Estimates from a network trained on simulations for possibly hypothetical materials (not calculations).

Task: estimate the ML-DFT-r2SCAN result for Rb₆RuF₁₂ in P3₁21.
Answer: static dielectric constant 6.10

Task: estimate the ML-DFT-r2SCAN result for Ni₄Si₃ in Pmc2₁.
Answer: plasma frequency 3.60 eV

Q: What does ML-DFT-r2SCAN give for ZnPt₂S₄ in P3̄m1?
A: The formation energy is -0.43 eV per atom.

Q: What does ML-r²SCAN+rVV10 give for CaAl₂Br₈ in C2/m?
A: The mean electron effective mass is 0.48 electron masses.

Task: estimate the ML-DFT-r2SCAN result for a (102) slab of CuCd₂MgS₄ in I4̄2m.
Answer: surface energy 0.52 J/m²

Task: estimate the ML-DFT-PBEsol result for MgBeAl₃B₇ in P6̄m2.
Answer: predicted band gap 0.00 eV

Task: estimate the ML model of a dielectric-dependent hybrid+SOC result for a β-AlGaO₃/β-Al₁.₅In₀.₂₅Ga₀.₂₅O₃ heterostructure, pseudomorphic on β-Al₁.₂₅Ga₀.₇₅O₃(2̄01) (remark: this method failed a lab check).
Answer: electron barrier from the first layer into the second 0.09 eV

Task: estimate the ML-DFT-r2SCAN result for the Fe–Si antisite pair in Fe₈Si₃O₁₆ in Iba2 (charge: 0).
Answer: energy to exchange two nearby atoms 1.37 eV

Task: estimate the ML-DFT-r2SCAN result for amorphous Hf57Si43 oxide (remark: a learned potential made the glass).
Answer: static dielectric constant 10.5

Task: estimate the ML-r²SCAN+U result for Ra2NiGe2O7 in P-421m (remark: without LO-TO splitting).
Answer: highest zone-center phonon frequency 829 cm⁻¹

Q: What does ML-DFT-r2SCAN give for Pd₄₈GaP₁₅ in Cm?
A: The predicted band gap is 0.00 eV.

Q: What does ML-DFT-r2SCAN give for a (101̄) slab of Cu₂Ge₄S₅O₅ in P1̄ (from the bulk band edges)?
A: The ionization potential is 6.36 eV.

Task: estimate the ML model of the study of adsorption in HSE06 (starting from r²SCAN's structures) result for a (100) slab of Ca₄Hf₃ZrO₁₂ in Pnma.
Answer: adsorption energy of H by HSE06 0.72 eV

Q: What does an ML model of a dielectric-dependent hybrid+SOC give for a BaTiO₃/NaSbO₃ heterostructure, pseudomorphic on La₀.₅Y₀.₅Ga₀.₇₅In₀.₂₅O₃(001) (remark: this method failed a lab check)?
A: The electron barrier from the first layer into the second is -0.98 eV.

Q: What does ML-DFT-r2SCAN give for Sr₄Li₅AlCdO₉ in I4/m?
A: The formation energy is -2.50 eV per atom.

Task: estimate the ML-DFT-r2SCAN result for TmMn2O5 in Pbam.
Answer: formation energy -2.74 eV per atom

Task: estimate the ML-DFT-r2SCAN result for a-Hf-Y-Ti-O (cation ratio Hf:Y:Ti = 53:44:3) (remark: a learned potential made the glass).
Answer: static dielectric constant 19.6

Q: What does ML-r²SCAN+rVV10 give for a (113) slab of Sr₂Zn₂GaSi in Fmmm?
A: The surface energy is 0.97 J/m².

Q: What does ML-r²SCAN+rVV10 give for a film of Pnnm PtGe₂ (110) on Pm3̄m TbMg (111) (remark: this method failed a lab check)?
A: The work of separation is 3.21 J/m².

Task: estimate the ML-DFT-PBEsol result for neutral v_O in TlCa₂NbO₆ in P2₁/c (O-rich conditions).
Answer: formation energy 2.46 eV

Task: estimate the ML-DFT-r2SCAN result for a (110) slab of Sr₈Pd₂₃TaO₃₂ in Imm2.
Answer: surface energy 1.52 J/m²

Q: What does ML-r²SCAN+rVV10 give for neutral v_Ge in GeSi₂N₄ in P4₂/n (Ge-rich conditions)?
A: The formation energy is 7.97 eV.

Q: What does ML-r²SCAN+U+rVV10 give for Ba₈Co₅Ge₇O₂₈ in P1 (remark: without LO-TO splitting)?
A: The highest zone-center phonon frequency is 829 cm⁻¹.

Q: What does ML-DFT-r2SCAN give for amorphous SiO2/HfO2 with an oxide layer of 50% Sn and 50% Sc, at 3.6×10¹⁴ cations/cm² (remark: a learned potential made the glass; this method failed a lab check; the HfO2 is largely crystalline)?
A: The threshold shift is -0.101 V.